Estimates for ideal, clean interfaces

estimated r2SCAN+rVV10 predicts that tetragonal TaO$_2$(110)/tetragonal Ta$_4$N$_5$(001) has a W$_{sep}$ of 1.63 J/m^2.
estimated r2SCAN+rVV10 predicts that tetragonal NbAs(001)/cubic YB$_{12}$(100) has a W$_{sep}$ of 4.57 J/m^2.
estimated r2SCAN+rVV10 gives Sn(100) on NiSi2(110) (fluorite structure) (remark: this method has passed no lab check, and failed one on pairs that react) a W$_{sep}$ of 1.29 J/m^2.
estimated r2SCAN+rVV10 gives tetragonal TaO$_2$(101)/rhombohedral B$_6$P(0001) (remark: this method failed a lab check: work of separation) a W$_{sep}$ of 3.48 J/m^2.
estimated r2SCAN+rVV10 gives cubic MgPd(100)/trigonal HfS$_2$(0001) (remark: this method failed a lab check: work of separation) a W$_{sep}$ of 1.23 J/m^2.
estimated r2SCAN+rVV10 predicts that tetragonal Mo$_2$B(101)/hexagonal LaCu$_2$(0001) has a W$_{sep}$ of 3.9 J/m^2.
estimated r2SCAN+rVV10 predicts that Fm-3m Ni(110) on Im-3m Mo(110) has a W$_{sep}$ of 5.08 J/m^2.
estimated r2SCAN+rVV10 predicts that cubic Cu$_2$O(110)/cubic Gd$_2$O$_3$(110) has a W$_{sep}$ of 1.8 J/m^2.
estimated r2SCAN+rVV10 gives orthorhombic CuTe(001)/cubic Co$_2$FeAl(110) a W$_{sep}$ of 1.33 J/m^2.
estimated r2SCAN+rVV10 predicts that I4/mcm Mo2B(001) on Pnma SrNbO3(010) has a W$_{sep}$ of 4.35 J/m^2.
estimated r2SCAN+rVV10 gives tetragonal Ti$_3$Ge(110)/tetragonal NbAs(001) a W$_{sep}$ of 4.96 J/m^2.
estimated r2SCAN+rVV10 gives Pm-3m SrMg(111) on R-3m CaGa2As2(10-14) (remark: this method failed a lab check: work of separation) a W$_{sep}$ of 1.22 J/m^2.